{"compound": "C₁₈H₁₆AuCl₂N₂As", "space_group": "#2", "method": "ML-r2SCAN+rVV10", "volume [Å³ per atom]": 11}
{"compound": "MgFe₂Rh₃", "space_group": "#123", "method": "ML-r²SCAN", "unscreened plasma energy of free electrons [eV]": 4.6}
{"compound": "Cr(IO3)2", "space_group": "P21", "method": "ML-r²SCAN", "net moment [μB per atom]": 0.07}
{"compound": "Cs₄U₃PuS₈", "space_group": "#166", "method": "ML-r2SCAN+rVV10", "daylight through a 10 nm film [%]": 86}
{"compound": "TlCrV₂O₇(100) surface", "space_group": "#13", "method": "ML-r2SCAN+U", "predicted gap at face [eV]": 1.7}
{"compound": "ScGa₃O₆", "space_group": "#61", "method": "ML-r²SCAN", "predicted least direct gap [eV]": 3.6}
{"compound": "C10H10O8N2In", "space_group": "P-1", "method": "ML-r2SCAN+rVV10 shifted to the HSE06 gap", "refractive index at 589 nm": 1.8}
{"compound": "Tb2Ir3Ge5", "space_group": "Ibam", "method": "ML-r²SCAN", "transverse sound speed [km/s]": 2.2}